A fitted model's guesses for possibly hypothetical materials (not simulated directly).

ML-r²SCAN predicts that Sc6Sb2SSe3 (C2/m) has an ε2 at 2 eV excluding the intraband (Drude) term of 8.
ML-r2SCAN+rVV10 predicts that BiCuCa2Sb2 (Fmmm) has an average interband ε₂ between 800 and 2500 nm of 15.
ML-r²SCAN gives La12Co6Pt (Im-3) a longitudinal sound velocity of 2.7 km s⁻¹.
ML-r²SCAN predicts that ScHfZr4N6 (P-3m1) has an electronic density of states at the Fermi level N(EF) of 0.28 per eV per atom.